film of α-Al(111) on tetragonal Sr2TiO4(001) | ML-r2SCAN+rVV10 (remark: this method failed a lab check) | work per unit area to separate the interface into two free surfaces: 1.1 J/m²
GaTa7O19 (P-6c2) | ML-DFT (r2SCAN) | shear modulus μ: 49 GPa